Machine-learning estimates, not calculations

## Fm-3m ScSe(100) on Pbcn W2C(010)
ML-r²SCAN+rVV10 results
ideal work of separation: 2.5 J/m²

## B2 NdCd (100) covered by oP10-CrB4 (101)
ML-r²SCAN+rVV10 results
ideal work of separation: 3.8 J/m²

## I4/mmm MoSi2(101) on Fm-3m Pt(111)
ML-r²SCAN+rVV10 results
ideal work of separation: 4.6 J/m²

## orthorhombic CdP2 (010) covered by cubic Ta3Al2C (100)
ML-r²SCAN+rVV10 results
remark: this method failed a lab check: work of separation
ideal work of separation: 2.1 J/m²

## Fm-3m Rb2PtCl6(111) on I41/amd TbPO4(100)
ML-r²SCAN+rVV10 results
ideal work of separation: 0.5 J/m²

## Fm-3m Th(111) on P21/m TiS3(001)
ML-r²SCAN+rVV10 results
remark: this method failed a lab check: work of separation
ideal work of separation: 2.3 J/m²

## tetragonal PdS (001) covered by hexagonal Ti (10-10)
ML-r²SCAN+rVV10 results
remark: this method failed a lab check: work of separation
ideal work of separation: 4.7 J/m²

## hexagonal NbN (10-10) covered by cubic YPd3 (111)
ML-r²SCAN+rVV10 results
ideal work of separation: 2.3 J/m²

## face-centered cubic Pt (100) covered by L12 TmIn3 (110)
ML-r²SCAN+rVV10 results
ideal work of separation: 4.1 J/m²

## CsCl-type TbMg (110) covered by cubic ScB12 (100)
ML-r²SCAN+rVV10 results
ideal work of separation: 3.1 J/m²

## tetragonal CrO2 (100) covered by hexagonal Ti2InN (0001)
ML-r²SCAN+rVV10 results
ideal work of separation: 5.4 J/m²

## Im-3m Mo(111) on I4/mmm Y2BiO2(101)
ML-r²SCAN+rVV10 results
ideal work of separation: 2.1 J/m²

## tetragonal Rb2CaH4 (001) covered by cubic MgAg (100)
ML-r²SCAN+rVV10 results
remark: this method failed a lab check: work of separation
ideal work of separation: 0.5 J/m²

## P6/mmm BaAg5(11-21) on I4/mmm Ba2HfS4(101)
ML-r²SCAN+rVV10 results
remark: this method failed a lab check: work of separation
ideal work of separation: 1.2 J/m²

## tetragonal FePt (001) covered by ε-Ni3N (0001)
ML-r²SCAN+rVV10 results
ideal work of separation: 4.6 J/m²

## tetragonal AgYTe2 (001) covered by cubic HfN (100)
ML-r²SCAN+rVV10 results
remark: this method failed a lab check: work of separation
ideal work of separation: 0.9 J/m²

## WSi2 (001)–Sc (0001) interface
ML-r²SCAN+rVV10 results
remark: this method has passed no lab check, and failed one on pairs that react
ideal work of separation: 4 J/m²

## VC (001)–Ir (111) interface
ML-r²SCAN+rVV10 results
remark: this method has passed no lab check, and failed one on pairs that react
ideal work of separation: 3.1 J/m²

## bct Pa (110) covered by CrB-type TaB (111)
ML-r²SCAN+rVV10 results
ideal work of separation: 4.3 J/m²

## monoclinic HfTe3 (001) covered by antifluorite Ir2P (100)
ML-r²SCAN+rVV10 results
ideal work of separation: 2.1 J/m²

## CsCl-type PrMg (100) covered by orthorhombic perovskite SrNbO3 (010)
ML-r²SCAN+rVV10 results
ideal work of separation: 2.9 J/m²

## polar orthorhombic hafnia-structured ZrO2 (210)–Ba (110) interface
ML-r²SCAN+rVV10 results
remark: this method failed a lab check: a work of adhesion's change between two substrates
ideal work of separation: 1.3 J/m²

## layered hexagonal MgMoN2 (10-10) covered by 413 MAX phase AlTi4N3 (0001)
ML-r²SCAN+rVV10 results
remark: this method failed a lab check: work of separation
ideal work of separation: 2.4 J/m²

## R-3m YOF(0001) on R-3 SbI3(0001)
ML-r²SCAN+rVV10 results
ideal work of separation: 0.2 J/m²